Machine-learning estimates (not simulated directly).

Task: estimate the ML-r²SCAN+rVV10 result for bilayer LuCl2 (remark: this method failed a lab check).
Answer: separation energy per unit area 0.20 J/m²

Task: estimate the ML-HSE06 result for the (100) surface of SrHgS2 (space group Pnnm) (from the bulk band edges).
Answer: ionization potential (IP) 6.4 eV

Q: What does ML-r²SCAN with HSE06 band edges give for gallium incorporated on the germanium sublattice in CaGe2ZnO6 (space group R3, no. 146) (in the growth that favours it most) (remark: further charges may be stable)?
A: The energy of defect formation with the Fermi level at the gap centre is 0.7 eV.

Q: What does ML-r2SCAN give for KAlSi3O8 (space group P4/mmm)?
A: The average electron effective mass is 0.5 m_e.

Q: What does ML-r²SCAN+rVV10 with HSE06 band edges give for the 1L-WS2/ZrN(100) interface (remark: this method failed a lab check)?
A: The n-type Schottky barrier is 0.2 eV.

Q: What does ML-r²SCAN+rVV10 give for amorphous La51Y25B24 oxide (remark: a learned potential made the glass)?
A: The density is 5.4 g/cm3.

Q: What does ML-HSE06 give for Ti3Te4 (space group C2/c, no. 15)?
A: The predicted electronic band gap is 0.0 eV.

Q: What does ML-r2SCAN give for the (010) surface of Sc4Pt7Si2 (space group Pbam)?
A: The vacuum work function is 4.2 eV.

Q: What does ML-HSE06 + spin-orbit coupling give for In0.25Al0.5625Ga0.1875As/Al0.25Ga0.75As0.25P0.75 on InP(001) (remark: this method failed a lab check)?
A: The CBO (second layer relative to the first layer) is -0.2 eV.

Task: estimate the ML-r2SCAN result for ordered Cd0.5Zn0.5O2C2N2 (space group I-4, no. 82).
Answer: average electron effective mass 2.6 m_e

Task: estimate the ML-r2SCAN result for BaNd2S4 (space group Pnma, no. 62).
Answer: static dielectric constant ε_0 16

Q: What does ML-r²SCAN+rVV10 give for amorphous GaTeSe (atomic ratio Ga:Te:Se = 13:76:11) (remark: a learned potential made the glass)?
A: The density is 5.5 g/cm3.

Q: What does ML-r2SCAN give for V3Pt on 6H-SiC(0001)?
A: The interfacial energy per unit area (γ_int) is 1.8 J/m².

Task: estimate the ML-r²SCAN+U and HSE06 result for La2CrMgO8 (space group F222, no. 22).
Answer: ion-clamped dielectric constant 3.8

Q: What does ML-r2SCAN give for Te8GaSi2 (space group C2/m, no. 12)?
A: The Drude plasma energy ħΩ_p is 2.6 eV.

Q: What does ML-r2SCAN give for BaIn on amorphous Al2O3 (remark: a learned potential made the glass)?
A: The work per unit area to separate the interface without relaxation is 1.8 J/m².

Q: What does ML-r²SCAN+rVV10 give for bilayer MnO (remark: this method failed a lab check)?
A: The separation energy per unit area is 0.43 J/m².

Q: What does ML-r²SCAN+rVV10 give for a two-layer Hf3Se2 slab (remark: this method failed a lab check)?
A: The separation energy per unit area is 0.50 J/m².

Q: What does ML-r²SCAN+rVV10 give for LiCl·2H2O (space group P21/c, no. 14)?
A: The average electron effective mass is 0.5 m_e.

Q: What does ML-r²SCAN+rVV10 give for a two-layer V2Te3 slab (remark: this method failed a lab check)?
A: The separation energy per unit area is 0.34 J/m².

Q: What does ML-r2SCAN give for MoN on 3C-SiC(110)?
A: The interfacial energy per unit area (γ_int) is -2.0 J/m².

Task: estimate the ML-r2SCAN result for VSb2Ni9 (space group P4/mmm, no. 123).
Answer: predicted electronic band gap 0.0 eV

Task: estimate the ML-r2SCAN result for a neutral nitrogen vacancy defect in Zr2W3N6 (space group P63/mcm, no. 193) (N-rich).
Answer: E_form 2.4 eV

Q: What does ML-r²SCAN+rVV10 give for Pm-3m ScF3(110) on Fm-3m YSb(100) (remark: this method failed a lab check)?
A: The work of separation per unit area is 0.8 J/m².

Task: estimate the ML-r²SCAN+rVV10 with HSE06 band edges result for HfSe2(0001)/YPO4(100).
Answer: VBO (film relative to the substrate) 2.8 eV

Q: What does ML-r2SCAN give for a crystalline NbZrN2 electrode on a-SiO2 (remark: a learned potential made the glass)?
A: The work per unit area to separate the interface without relaxation is 0.8 J/m².

Task: estimate the ML-r2SCAN result for a (102)-oriented surface of Li2TiN2 (space group P42/nmc, no. 137).
Answer: surface energy 1.4 J/m²

Task: estimate the ML-r2SCAN result for Mg3Ga9B36C (space group R3m, no. 160).
Answer: ion-clamped dielectric constant 10

Q: What does ML-HSE06 give for Cs2LiCoCl6 (space group C2/m, no. 12)?
A: The ion-clamped dielectric constant is 3.2.

Q: What does ML-r²SCAN on a learned potential's paths give for diffusion of interstitial protactinium in PaIrSn (space group F-43m, no. 216) (ion charge: 2, path: the easiest)?
A: The migration barrier is 1.2 eV.

Task: estimate the ML-r2SCAN result for Ac5Se4 (space group R-3m, no. 166).
Answer: shear modulus G 23 GPa

Task: estimate the ML-HSE06 result for the (210) surface of Ga3InSb4 (space group P-43m) (from the bulk band edges).
Answer: ionization potential (IP) 4.6 eV